ML-HSE06 predicts that ScYTe<sub>3</sub>Se (space group #2) has an ε<sub>∞</sub> of 10.9.
ML-r2SCAN+rVV10 gives a (103) slab of ordered Zn<sub>0.75</sub>Cd<sub>0.25</sub>Te (space group #121) a valence band maximum below the vacuum level of 5.39 eV.
ML-r2SCAN+rVV10 with HSE06 band edges gives Ta<sub>2</sub>Se/monolayer GaTe (remark: this method failed a lab check) an n-SBH of 0.37 eV.
ML-DD-RSH-CAM predicts that Br vacancy in Ba2InO3Br (space group P4/nmm) (remark: further charges may be stable) has an acceptor ionization energy (0/-) of 4.16 eV.